Formula & Space group & Method & Remark & Result \\
\hline
a-Si$_{23}$Ta$_{24}$Te$_{53}$ & - & ML-r2SCAN with HSE06's shift & a learned potential made the glass; this method failed a lab check & estimated Tauc-plot optical bandgap 1.3 eV \\
Sc2SnSe & Cmcm & ML-r2SCAN & - & formation enthalpy -1.2 eV atom⁻¹ \\
Mg$_2$NbBiO$_6$ & P2$_1$/c & ML-r2SCAN+rVV10 & - & estimated E$_g$ 2.9 eV \\
interface of InAs$_{1-x}$P$_x$ (x = 0.6875) with In$_x$Al$_{1-x}$As (x = 0.375) on a (001) Zn$_{0.1875}$Mg$_{0.8125}$S substrate & - & ML-HSE06 + SOC & this method failed a lab check & ΔE$_c$ (In$_{0.375}$Al$_{0.625}$As relative to InAs$_{0.3125}$P$_{0.6875}$) 0.5 eV \\